Predictions of a model fitted to DFT for materials that may not exist (not calculations):

Within ML-r²SCAN shifted to the HSE06 gap, KTcF5 in C2/c is found to have an E_onset (direct absorption, α = 1/μm) of 4.2 eV. BiMoO4F in C2/m was studied in ML-r²SCAN shifted to the HSE06 gap, where its E_onset (direct absorption, α = 1/μm) equals 4.8 eV. Within ML-r²SCAN shifted to the HSE06 gap, Rb3Fr2AtO6 in C2/m is found to have an E_onset (direct absorption, α = 1/μm) of 3.0 eV. Within ML-r²SCAN+rVV10 shifted to the HSE06 gap, RbLiYCl5 in C2/c is found to have an E_onset (direct absorption, α = 1/μm) of 6.4 eV. Ti2UCs3O9 in P21/m was studied in ML-r²SCAN+U shifted to the HSE06 gap, where its E_onset (direct absorption, α = 1/μm) equals 4.3 eV. InScS2 in P63/mmc was studied in ML-r²SCAN shifted to the HSE06 gap, where its E_onset (direct absorption, α = 1/μm) equals 2.5 eV. Within ML-r²SCAN shifted to the HSE06 gap, KAsSeO6 in P312 is found to have an E_onset (direct absorption, α = 1/μm) of 5.3 eV. Li2CsGe2Cl7 in C2/m was studied in ML-r²SCAN+rVV10 shifted to the HSE06 gap, where its E_onset (direct absorption, α = 1/μm) equals 3.6 eV. Within ML-r²SCAN+rVV10 shifted to the HSE06 gap, Gd2H2ICl3 in P3m1 is found to have an E_onset (direct absorption, α = 1/μm) of 4.1 eV. SnSr2 in Pnma was studied in ML-r²SCAN shifted to the HSE06 gap+SOC, where its E_onset (direct absorption, α = 1/μm) equals 0.7 eV. Rb2YLiSe4 in P2/m was studied in ML-r²SCAN+rVV10 shifted to the HSE06 gap, where its E_onset (direct absorption, α = 1/μm) equals 2.4 eV. Within ML-r²SCAN+U shifted to the HSE06 gap, Mo3CoFe5Y2O21 in P1 is found to have an E_onset (direct absorption, α = 1/μm) of 3.0 eV. ZnY6Ge2S14 in P3 was studied in ML-r²SCAN shifted to the HSE06 gap, where its E_onset (direct absorption, α = 1/μm) equals 3.3 eV. K3SbO4 in Pnma was studied in ML-r²SCAN+rVV10 shifted to the HSE06 gap, where its E_onset (direct absorption, α = 1/μm) equals 4.7 eV. Within ML-r²SCAN+rVV10 shifted to the HSE06 gap, Ag2SrCaP2 in P-3m1 is found to have an E_onset (direct absorption, α = 1/μm) of 1.1 eV. LiBiGeS4 in P4/nnc was studied in ML-r²SCAN shifted to the HSE06 gap+SOC, where its E_onset (direct absorption, α = 1/μm) equals 2.0 eV. Within ML-r²SCAN+rVV10 shifted to the HSE06 gap, NaLiZn2Br6 in Cmc21 is found to have an E_onset (direct absorption, α = 1/μm) of 4.8 eV. RhBa8P3Br4 in R-3m was studied in ML-r²SCAN+rVV10 shifted to the HSE06 gap, where its E_onset (direct absorption, α = 1/μm) equals 2.1 eV. Within ML-r²SCAN+rVV10 shifted to the HSE06 gap, As5Te7At in Cm is found to have an E_onset (direct absorption, α = 1/μm) of 0.9 eV. Within ML-r²SCAN+U shifted to the HSE06 gap, V2SrTe2O10 in P2221 is found to have an E_onset (direct absorption, α = 1/μm) of 3.9 eV. LiY3O2(AsO4)2 in P1 was studied in ML-r²SCAN shifted to the HSE06 gap+SOC, where its E_onset (direct absorption, α = 1/μm) equals 5.5 eV. C10H22NiN4O16As4 in P-1 was studied in ML-r²SCAN+rVV10 shifted to the HSE06 gap, where its E_onset (direct absorption, α = 1/μm) equals 5.3 eV. FeAl4OS6 in I41/a was studied in ML-r²SCAN shifted to the HSE06 gap, where its E_onset (direct absorption, α = 1/μm) equals 3.4 eV. Within ML-r²SCAN shifted to the HSE06 gap, Mg3Si4O10F2 in P-1 is found to have an E_onset (direct absorption, α = 1/μm) of 7.8 eV.